ML estimates for known or invented materials (not calculations)

With ML-r2SCAN shifted to the HSE06 gap, we obtain for TlP3N6 in P21/c a direct absorption at 589 nm of 0.0 per μm.

With ML-r²SCAN, we obtain for Ru$_{2}$MoHf$_{3}$ in P4/mmm, no. 123 a daylight through a 10 nm film of 24.2 %.